All values below are estimates from a machine-learned model of what the named method would give, not calculations or measurements. Some random noise has been added.

Next is Cr(110) in contact with FeB-type TiB(210) across an interface containing 3.8 atoms/nm² of C (remark: not checked against measurements), where estimated r2SCAN puts the impurity-modified work of separation at 4.4 J/m2.
System: Au(001) deposited over H impurities at 5.9e14 cm⁻² on W2C(101) (ζ-Fe2N structure) (remark: this method has passed no lab check, and failed one on pairs that react); functional: estimated r2SCAN+rVV10; separation energy per unit area (after relaxation, impurity kept on the side that minimizes the energy): 2.18 J/m².
In the estimated r2SCAN+rVV10 description of Ag(001) in contact with B-type pentoxide-type Nb2O5(111) across an interface containing S impurities at 5.0e14 cm⁻² (remark: this method failed a lab check: a work of adhesion's change between two substrates), the relaxed work of adhesion is about 0.5 J/m2.
The estimated r2SCAN+rVV10 relaxed interfacial work of separation for the CuPd(110)/rutile-type IrO2(100) stack with 11.8 atoms of H per square nanometre between the layers (remark: this method has passed no lab check, and failed one on pairs that react) is about 1.83 J/m².
Estimated r2SCAN+rVV10 puts the separation energy per unit area (after relaxation, impurity kept on the side that minimizes the energy) for the Ag(111)-on-ReB2(11-20) (rhenium diboride structure) interface carrying 0.85 ML of Si (remark: this method has passed no lab check, and failed one on pairs that react) at about 2.0 J/m2.
In this work, the work of adhesion (energy per area to part the interface into relaxed surfaces, leaving the impurity where the energy is lower) for Ta(110) on Al-ended Ti2AlN(0001) (211 MAX structure) with C at a coverage of 0.80 ML trapped beneath the film (remark: this method has passed no lab check, and failed one on pairs that react) at the estimated r2SCAN+rVV10 level is 3.2 J/m2.
Note on an interface holding an amount of C equivalent to 0.46 ML between Cu(111) and corundum-type In2O3(0001) (remark: not checked against measurements): relaxed work of separation (cost per unit area of detaching the film, with the impurity on the more favourable face) with estimated r2SCAN is about 1.2 J/m2.
In the estimated r2SCAN description of Ni(111) bonded to HfSiO4(100) (zircon structure) with 7.7e14 N atoms per square centimetre in between (remark: not checked against measurements), the work of separation after relaxation is 0.7 J/m².
Based on estimated r2SCAN+rVV10, the work of separation (relaxed separated slabs minus the joined interface, per unit area, with the impurity on its preferred side) for Au(001) in contact with IrO2(100) (rutile structure) across an interface containing 1.1e15 F atoms per square centimetre (remark: this method has passed no lab check, and failed one on pairs that react) is estimated at about 2.4 J/m².
Our estimated r2SCAN+rVV10 estimate of the relaxed adhesion energy (work per area to split the interface, minimized over which surface keeps the impurity) for an overlayer of Co(0001) on Li3PO4(110) (lithiophosphate structure) with 2.6 atoms of B per square nanometre at the buried interface (remark: this method failed a lab check: a work of adhesion's change between two substrates) is 0.9 J/m2.
Estimated r2SCAN work of separation (relaxed separated slabs minus the joined interface, per unit area, with the impurity on its preferred side) for the Pd(111)/A-type sesquioxide-type La2O3(0001) junction incorporating an amount of Al equivalent to 0.11 ML (remark: not checked against measurements): about 1.1 J/m².
Property: relaxed separation energy per unit area; system: the interface between Ta(110) and Pd2Si(10-11) (Fe2P structure) containing 3.5 S atoms per square nanometre (remark: not checked against measurements); estimated r2SCAN value: 1.6 J/m².
Next is the Cu(001)-on-Ta-ended TaB2(0001) (aluminium diboride structure) interface carrying O at 7.6 atoms per nm² (remark: not checked against measurements), where estimated r2SCAN puts the work of separation at 1.40 J/m2.
Result for Ag(001) in contact with ZrO2(001) (tetragonal zirconia structure) across an interface containing an amount of O equivalent to 1/4 ML (remark: not checked against measurements), estimated r2SCAN level, work of adhesion (energy per area to part the interface into relaxed surfaces, leaving the impurity where the energy is lower): 1.1 J/m2.
